Estimates from a network trained on simulations for known or invented materials (not first-principles results).

crystal, functional, interfacial distance [Å]
TiN(001) on B-ended ScB2(11−21) (aluminium diboride structure), ML-r2SCAN+rVV10, 1.87
NaF(001) with a Pb(001) overlayer, ML-r2SCAN+rVV10, 3.36
AgMg(110) on BaO(110) (rock salt structure), ML-r2SCAN+rVV10, 2.44
N-ended Ti3AlN(111) with an Ir(111) overlayer, ML-r2SCAN+rVV10, 1.46